- BeZnSe$_{2}$ [Pna2$_{1}$]: ML-r²SCAN highest longitudinal piezoelectric charge constant d 0.9 pC/N
- BeMg$_{2}$Ge$_{3}$N$_{6}$ [I-42d]: ML-r²SCAN highest longitudinal piezoelectric charge constant d 1.6 pC/N
- Ca$_{2}$GeSe$_{2}$S$_{2}$ [Ama2]: ML-r²SCAN+rVV10 and r²SCAN highest longitudinal piezoelectric charge constant d 24.6 pC/N
- NiAl2S3 [Cmc21]: ML-r²SCAN+rVV10 and r²SCAN highest longitudinal piezoelectric charge constant d 4.1 pC/N
- Cu$_{3}$InBe$_{2}$HfS$_{7}$ [I-42m]: ML-r²SCAN highest longitudinal piezoelectric charge constant d 1.8 pC/N
- CrInO$_{3}$ [C222$_{1}$]: ML-r²SCAN+U and PBEsol+U highest longitudinal piezoelectric charge constant d 1.6 pC/N
- CdSiAsSb [Cc]: ML-r²SCAN highest longitudinal piezoelectric charge constant d 1.4 pC/N
- CuP2O6 [C2]: ML-r²SCAN+rVV10 and r²SCAN highest longitudinal piezoelectric charge constant d 8.9 pC/N